Surrogate-model predictions

We ran ML-predicted r2SCAN on titanium diffusing interstitially in tetragonal ZrO2 (charge state +2) and found that its migration barrier is 2.3 eV.
When C on Ga's site next to Ga on As's site in zinc-blende GaAs (F-43m) is calculated with estimated HSE06 (remark: shallow levels aren't counted), the transition level above valence band (+1/0) is 0.23 eV.